rutile-type TiO₂(100)–Ba(110) interface
functional: ML-r2SCAN+rVV10
remark: this method failed a lab check
work of separation W_sep: 1.59 J/m2

Ir(001) on WSi2(001) (molybdenum disilicide structure)
functional: ML-r2SCAN+rVV10
remark: this method failed a lab check
work of separation W_sep: 5.55 J/m2

Au(111) on La2SiO5(100) (X1 oxyorthosilicate structure)
functional: ML-r2SCAN+rVV10
remark: this method failed a lab check
work of separation W_sep: 0.76 J/m2

LaAlO₃(101̄4)–Bi(0001) interface
functional: ML-r2SCAN+rVV10
remark: this method failed a lab check
work of separation W_sep: 0.39 J/m2

La(001) on Ti-ended Ti3SiC2(0001) (312 MAX structure)
functional: ML-r2SCAN+rVV10
remark: this method failed a lab check
work of separation W_sep: 2.69 J/m2

diamond-type C(111)–K(110) interface
functional: ML-r2SCAN+rVV10
remark: this method failed a lab check
work of separation W_sep: 0.67 J/m2

TiAl-terminated Ti₃AlC(111)–Zn(0001) interface
functional: ML-r2SCAN+rVV10
remark: this method failed a lab check
work of separation W_sep: 2.96 J/m2

MoB₂(011̄2)–Pb(111) interface
functional: ML-r2SCAN+rVV10
remark: this method failed a lab check
work of separation W_sep: 1.94 J/m2

AlN(101̄0)–Sn(100) interface
functional: ML-r2SCAN+rVV10
remark: this method failed a lab check
work of separation W_sep: 1.29 J/m2

Be(0001) on ZrC(001) (rock salt structure)
functional: ML-r2SCAN+rVV10
remark: this method failed a lab check
work of separation W_sep: 2.29 J/m2

LaAlO₃(101̄0)–Sn(100) interface
functional: ML-r2SCAN+rVV10
remark: this method failed a lab check
work of separation W_sep: 0.67 J/m2

PdSi(011)–Na(110) interface
functional: ML-r2SCAN+rVV10
remark: this method failed a lab check
work of separation W_sep: 1.54 J/m2